Values estimated by a neural network for possibly hypothetical materials (not simulated directly):

[ML-r2SCAN+U] BiInO3 (space group P21/m), neutral O vacancy, O-rich: E_form = 3.5 eV
[ML-r2SCAN with HSE06 band edges] V2AlC/BeTe(001) (remark: this method failed a lab check): electron injection barrier = 1.8 eV
[ML-r2SCAN meta-GGA] Ag3 Hf1 O5 Rh1 (space group P-1), (01-1) facet: VBM depth below vacuum = 5.0 eV
[ML-r2SCAN meta-GGA] La2Tl2Sn (space group P4/mbm): heat of formation = -0.6 eV atom⁻¹
[ML-r2SCAN meta-GGA] Co2 Fe11 Ga3 (space group Pm-3m), (100) facet: surface energy γ = 2.2 J/m^2
[ML-r2SCAN meta-GGA] Mo3Ga/AlN(0001): interfacial energy = 2.7 J/m^2
[ML-r2SCAN+rVV10] V8N(100) (P42/mnm) on BaZnO2(10-10) (P3121) (remark: this method failed a lab check): ideal work of separation (W_sep) = 3.1 J/m^2
[ML-r2SCAN with HSE06 band edges] Hg1 S4 Si1 Zn1 (space group I-4), Y_Hg, in the growth that favours it most (remark: further charges may be stable): defect formation energy at mid-gap = 1.0 eV
[ML-r2SCAN meta-GGA] amorphous Si61Fe26Na13 oxynitride with 58% N (remark: a learned potential made the glass): static relative permittivity εr = 9
[ML-HSE06 hybrid DFT] glassy 46.5Al2O3-42.5GeO2-11Y2O3 (mol%) (remark: a learned potential made the glass): predicted electronic gap counting tail states = 5.0 eV
[ML-r2SCAN meta-GGA] Ti2Ga/β-Ga2O3(001): interfacial energy = -1.1 J/m^2
[ML-r2SCAN meta-GGA] Zr2Rh on InAlP2(001): interfacial energy = -0.7 J/m^2
[ML-r2SCAN+rVV10] Ba9Tl3As42P11 (space group P4/nmm), at 300 K: isotopically pure lattice thermal conductivity = 0.7 W/m·K
[ML-r2SCAN with HSE06 band edges] Br1 H3 O6 Sr2 (space group P-62m), Sr_i (remark: further charges may be stable): ε(0/+) − Ev = 3.4 eV
[ML-r2SCAN+rVV10 with HSE06 band edges] In2Ge2O7(010) (C2/m)/BiVO4(110) (C2/c) heterojunction, fit 2: ΔEv (In2Ge2O7 relative to BiVO4) = -1.2 eV
[ML-r2SCAN+U and HSE06] TaFe3SbP14O44 (space group R3): electronic contribution to the dielectric constant = 2.8